# Estimates from a network trained on simulations for possibly hypothetical materials (not first-principles results)

1. HfBr bilayer: ML-r²SCAN+rVV10 (remark: this method failed a lab check) work of separation 0.288 J/m²
2. Te2SeO6 bilayer: ML-r²SCAN+rVV10 (remark: this method failed a lab check) work of separation 0.460 J/m²
3. bilayer TaCo2Te2: ML-r²SCAN+rVV10 (remark: this method failed a lab check) work of separation 0.378 J/m²
4. Ag2IF(H2O) bilayer: ML-r²SCAN+rVV10 (remark: this method failed a lab check) work of separation 0.568 J/m²
5. bilayer SrGa2Se4: ML-r²SCAN+rVV10 (remark: this method failed a lab check) work of separation 0.269 J/m²
6. TaNi2Te2 bilayer: ML-r²SCAN+rVV10 (remark: this method failed a lab check) work of separation 0.371 J/m²
7. VPS3 bilayer: ML-r²SCAN+rVV10 (remark: this method failed a lab check) work of separation 0.264 J/m²
8. bilayer PdTeSe: ML-r²SCAN+rVV10 (remark: this method failed a lab check) work of separation 0.597 J/m²